Estimated by a model fitted to DFT

film of bcc V(100) on hexagonal InN(101̄0) | surrogate r²SCAN+rVV10 (remark: this method failed a lab check: work of separation) | work of separation: 3.41 J/m²
Mg(0001) on LaPO4(010) (monazite structure) | surrogate r²SCAN+rVV10 (remark: this method failed a lab check: a work of adhesion's change between two substrates) | work of separation: 0.52 J/m²
film of D03 LaMg₃(110) on TaN(112̄0) [P6̄m2] | surrogate r²SCAN+rVV10 | work of separation: 3.09 J/m²
film of tetragonal YSi₂(101) on orthorhombic antiperovskite Ba₃GeO(010) | surrogate r²SCAN+rVV10 (remark: this method failed a lab check: work of separation) | work of separation: 1.49 J/m²
film of cubic TiW(110) [bcc (110)] on orthorhombic OsAs₂(101) | surrogate r²SCAN+rVV10 (remark: this method failed a lab check: work of separation) | work of separation: 4.1 J/m²
film of body-centered tetragonal In(110) on trigonal SiTe₂(0001) | surrogate r²SCAN+rVV10 | work of separation: 0.67 J/m²
film of CsCl-type YbPd(111) on tetragonal CuAl₂(110) | surrogate r²SCAN+rVV10 | work of separation: 3.4 J/m²
film of tetragonal Pd₄Se(110) on cubic PdCu₃(111) | surrogate r²SCAN+rVV10 | work of separation: 3.16 J/m²
film of orthorhombic ScGe(001) on monoclinic As₂Te₃(100) | surrogate r²SCAN+rVV10 (remark: this method failed a lab check: work of separation) | work of separation: 0.97 J/m²
film of hexagonal Ta₂GaC(0001) on B2 TiTc(110) | surrogate r²SCAN+rVV10 | work of separation: 5.63 J/m²
P4/mmm CoPt(101) on Fm-3m KBr(100) | surrogate r²SCAN+rVV10 (remark: this method failed a lab check: work of separation) | work of separation: 0.49 J/m²
film of rhombohedral Bi₄Se₃(0001) on hexagonal ZnO(0001)A | surrogate r²SCAN+rVV10 (remark: this method failed a lab check: work of separation) | work of separation: 1.02 J/m²
film of chalcopyrite MgGeP₂(001) on monoclinic Li₃TaO₄(001) | surrogate r²SCAN+rVV10 | work of separation: 0.78 J/m²
CuZn(110)/PtSi(111) stack | surrogate r²SCAN+rVV10 (remark: this method has passed no lab check, and failed one on pairs that react) | work of separation: 2.47 J/m²
film of monoclinic CoGe(100) on rock-salt KI(100) | surrogate r²SCAN+rVV10 (remark: this method failed a lab check: work of separation) | work of separation: 0.38 J/m²
film of hexagonal Ti₂AlC(0001) on orthorhombic BaSi₂O₅(100) | surrogate r²SCAN+rVV10 (remark: this method failed a lab check: work of separation) | work of separation: 0.44 J/m²
film of tetragonal MnIr(110) on spinel MgSc₂S₄(100) | surrogate r²SCAN+rVV10 (remark: this method failed a lab check: work of separation) | work of separation: 1.85 J/m²
film of fcc Th(111) on tetragonal AgYTe₂(100) | surrogate r²SCAN+rVV10 (remark: this method failed a lab check: work of separation) | work of separation: 1.54 J/m²
film of bcc Mo(100) on zircon-type GdVO₄(100) | surrogate r²SCAN+rVV10 (remark: this method failed a lab check: work of separation) | work of separation: 1.9 J/m²
film of bcc V(100) on tetragonal V₅Si₃(100) | surrogate r²SCAN+rVV10 | work of separation: 4.78 J/m²
Pt₃Sn(111)/NiSi(210) stack | surrogate r²SCAN+rVV10 (remark: this method has passed no lab check, and failed one on pairs that react) | work of separation: 3.15 J/m²
film of orthorhombic RuSb₂(110) on orthorhombic YBO₃(100) | surrogate r²SCAN+rVV10 | work of separation: 0.75 J/m²
film of cubic HfW₂(100) on rock-salt HoAs(100) | surrogate r²SCAN+rVV10 | work of separation: 2.55 J/m²
film of perovskite KMgH₃(110) on α-CdP₂(100) | surrogate r²SCAN+rVV10 | work of separation: 0.81 J/m²
Zr(0001)/RuO₂(101) stack | surrogate r²SCAN+rVV10 (remark: this method has passed no lab check, and failed one on pairs that react) | work of separation: 6.05 J/m²
Fm-3m PbTe(100) on P4mm BaTiO3(100) | surrogate r²SCAN+rVV10 | work of separation: 0.55 J/m²
P63/mmc Co(10-10) on Pnma Nb2C(201) | surrogate r²SCAN+rVV10 | work of separation: 3.96 J/m²
film of cubic BAs(110) on orthorhombic Cs₂P₃(001) | surrogate r²SCAN+rVV10 | work of separation: 0.3 J/m²
film of cubic Pd₃Sn(111) on CsCl-type NdHg(111) | surrogate r²SCAN+rVV10 | work of separation: 2.72 J/m²
film of rhombohedral MgPSe₃(0001) on hexagonal InN(112̄0) | surrogate r²SCAN+rVV10 | work of separation: 0.38 J/m²
film of cubic VN(100) on rhombohedral CuGaO₂(112̄0) | surrogate r²SCAN+rVV10 (remark: this method failed a lab check: work of separation) | work of separation: 1.38 J/m²
Pm-3m PdCu3(110) on R-3c LaAlO3(10-11) | surrogate r²SCAN+rVV10 (remark: this method failed a lab check: work of separation) | work of separation: 1.11 J/m²